CdTe (110)/TaIr interface / ML-r2SCAN / interface energy E_int: 1.34 J m-2
ZnO (0001)/Ni3Sb interface / ML-r2SCAN / interface energy E_int: 1.09 J m-2